Values estimated by a neural network for real and hypothetical materials.

[ML-r2SCAN+U+rVV10] RbMnAsCl₆ (P312, #149): effective mass (holes) = 22.6 m₀
[ML-DFT (r2SCAN)] BaNb₂V₂O₁₁ (barium niobium vanadium oxide) (R3̄m, #166): effective mass (holes) = 2.43 m₀
[ML-r2SCAN+U] Pb5Nb3O12F (P63/m): effective mass (holes) = 2.84 m₀
[ML-r2SCAN+rVV10] LiAsSe₂ (Pc, #7): effective mass (holes) = 0.83 m₀
[ML-DFT (r2SCAN)] PuV2O7 (P6322): effective mass (holes) = 9.1 m₀
[ML-r2SCAN+rVV10] ZrGe2IO2F9 (R-3): effective mass (holes) = 15.1 m₀
[ML-DFT (r2SCAN)] Y₂Bi₂O₇ (yttrium bismuth oxide) (P2₁, #4): effective mass (holes) = 7.6 m₀
[ML-DFT (r2SCAN)] CsLaF4 (Pnma): effective mass (holes) = 11.3 m₀
[ML-DFT (r2SCAN)] LiTlMg4Zn2O8 (I4/mmm): effective mass (holes) = 1.02 m₀
[ML-r2SCAN+rVV10] CsInBr₄ (cesium indium bromide) (Cc, #9): effective mass (holes) = 4.4 m₀
[ML-DFT (r2SCAN)] K₆Na₃Ga₃C₂F₂₂ (Cmm2, #35): effective mass (holes) = 39 m₀
[ML-r2SCAN+rVV10] Na₄Sr₂MgH₁₈Pd₂O₁₈ (Pm, #6): effective mass (holes) = 11.0 m₀
[ML-r2SCAN+rVV10] NaLi₂SbCl₈ (P1̄, #2): effective mass (holes) = 4.6 m₀
[ML-r2SCAN+rVV10] bismuth telluroiodide (R3̄m, #166): effective mass (holes) = 0.80 m₀
[ML-DFT (r2SCAN)] LiAlMo2O8 (P-1): effective mass (holes) = 9.7 m₀
[ML-r2SCAN+U] Ba₄CuTa₁₀O₃₀ (barium copper tantalum oxide) (C2, #5): effective mass (holes) = 9.6 m₀